Q: What does ML-DFT (r2SCAN) give for BeZnTe2 (Pc)?
A: The predicted band gap is 2.3 eV.

Task: estimate the ML-r2SCAN+rVV10 result for NaLa2AgS4 (Cmcm).
Answer: predicted band gap 1.7 eV

Q: What does ML-r2SCAN+rVV10 give for Cs8NiI6 (P4/mmm)?
A: The predicted band gap is 0.7 eV.

Q: What does ML-r2SCAN+rVV10 give for MgTi8Te16 (P-3m1)?
A: The predicted band gap is 0.0 eV.